Estimates, from a fitted model

For each compound: ML-estimated formation enthalpy [eV/atom]; ML-estimated hardness [GPa]; ML-estimated volume per atom [Å³]
GeC | 0.12 24.4 11.92
Tb2Se3 | -2.11 2.87 24.7
K₅Sn₇ (#57) | -0.27 1.21 37.1
Rb₂NaNdBr₆ (#225) | -2.11 0.484 36.1
Rb2BH5 | -0.37 1.16 16.48
Co10.91Mo2.09 | -0.01 4.48 11.62
BiH₃ | 0.28 1.06 16.32
Ni₃As (#82) | -0.32 4.86 11.72
Li₃NbFe₂O₇ | -2.28 5.5 9.79
TaH₄ | 0.03 3.97 6.86
Pr₂Bi₃Br₃O₆ | -2.14 2.19 19.34
V₈Ni₃Mo₈ | -0.14 8.2 14.02
KSe | -1.10 0.69 35.3
LiTa₄N₇ | -1.12 16.6 11.17
K2O10W3 | -2.26 4.61 14.60
CsSr₂F₅ | -3.85 1.27 19.92
Ho₀.₂₈Dy₀.₇₂FeO₃ (#62) | -2.85 9.4 11.43
Na₅SnBr₃Cl₆ | -1.71 0.51 26.5
Si2Pt | -0.44 10.3 15.51
Rb₃La₂Cr₂Br₁₅ | -1.77 0.90 32.8
BaBi | -1.05 1.11 42.2
BeY₂Sb | -0.76 4.29 23.6
NbP2 | -0.77 11.4 15.59
Ni₃Te | -0.17 3.37 13.52